# Surrogate-model predictions for materials that may not exist (not simulated directly)

crystal, symmetry, case, functional, result
elpasolite F6NaRb2Sc, -, -, ML-r2SCAN, vibrational free energy at 1000 K -357 meV/atom
GeHg2O4, "Fddd, orthorhombic", at 300 K, ML-r²SCAN+rVV10, wavenumber below which vibrational modes carry 50% of the heat current 38.5 cm^-1
"ZnxCd1−xTe (x = 0.1875)/CdxMg1−xTe (x = 0.0625) heterostructure, strained to ZnTe (001)", -, -, ML-HSE06 with spin–orbit coupling, predicted bandgap of Cd0.0625Mg0.9375Te 2.56 eV
AlCr2O6V, "R3, rhombohedral", -, ML-r2SCAN, spontaneous magnetization 0.051 T
In4S2Se3, "P3m1, trigonal", -, ML-r²SCAN and r²SCAN+rVV10, refractive index n 2.69
AgCl2SSb, "Cmcm, orthorhombic", -, ML-r²SCAN with spin–orbit coupling, spin splitting of the conduction band 0.0 meV
Au4Sc2SiTi, "Amm2, orthorhombic", -, ML-r2SCAN, CIELAB lightness L* 77.4
B2Ir2Nd, "Fddd, orthorhombic", -, ML-r2SCAN, solar absorptance of an opaque sample 52.0 %
LaNb4Sr3W44, "I4/m, tetragonal", -, ML-r2SCAN, ε2^inter(2 eV) 24.8
O5RaSr4, "Cc, monoclinic", -, ML-r2SCAN, upper limit of the phonon spectrum 470 cm^-1
CuEuP, "P63/mmc, hexagonal", -, ML-r2SCAN, d ln μ/d ln V of the magnetic moment μ 0.04
P2S8Zn3, "P-4n2, tetragonal", -, ML-r2SCAN, r2SCAN band gap without spin-orbit coupling 2.69 eV
K2Zn3Se4, Ibam, -, ML-r²SCAN with spin–orbit coupling, conduction-band spin-splitting constant α 0.0000 eV Å
zirconium tungstate, "Pmn21, orthorhombic", (010)-oriented surface, ML-r2SCAN, predicted surface band gap 3.04 eV
Sr8ZrZn8GaNi6, P4/mmm, -, ML-r2SCAN, daylight transmittance of a 10 nm film 33.2 %
KLaS4Si, "P21, monoclinic", (100)-oriented surface, ML-r2SCAN, average surface stress (fxx + fyy)/2 (positive in tension) 0.03 N/m